Estimates from a network trained on simulations for real and hypothetical materials (not simulated directly)

ML-DD-r2SCANH with spin-orbit coupling run on CuNbMo2S6 in P1, no. 1 finished: predicted energy band gap = 0.82 eV
ML-HSE06 run on SrCoIrSi2 in I-4m2, no. 119 finished: predicted energy band gap = 0.00 eV
ML-HSEsol run on LiLaMgTeO6 in Pc, no. 7 finished: predicted energy band gap = 5.27 eV
ML-HSE06 run on NbPdCuGa in F-43m finished: predicted energy band gap = 0.00 eV
ML-HSE06 run on ordered ZnAl1.5Ga0.5O4 in R-3m, no. 166 finished: predicted energy band gap = 5.59 eV
ML-HSE06 run on GaNi53 in F-43m, no. 216 finished: predicted energy band gap = 0.00 eV
ML-HSEsol run on InRe3N6 in P6_3/mcm, no. 193 finished: predicted energy band gap = 0.00 eV
ML-HSE06 run on Na2ZnSi12GeAs8 in P3m1, no. 156 finished: predicted energy band gap = 0.90 eV
ML-HSE06 run on C15H18ClNO in P-1, no. 2 finished: predicted energy band gap = 4.23 eV
ML-HSE06 run on Zr2NiAs in P2_1/m, no. 11 finished: predicted energy band gap = 0.00 eV
ML-HSE06 run on Rb14CaI11Br5 in R-3, no. 148 finished: predicted energy band gap = 4.84 eV
ML-HSE06 run on Ba3Na2Ca3Ge2Se3O3 in Pc, no. 7 finished: predicted energy band gap = 1.54 eV
ML-HSE06 run on CsNdTeSe2 in I-4, no. 82 (remark: 4f levels left out) finished: predicted energy band gap = 1.68 eV
ML-HSE06 run on Zr3SbS in Cmcm, no. 63 finished: predicted energy band gap = 0.00 eV
ML-HSE06 run on NaMn2BO4 in I-4, no. 82 finished: predicted energy band gap = 3.40 eV
ML-HSE06 run on CaNi2P2 in I4/mmm, no. 139 finished: predicted energy band gap = 0.00 eV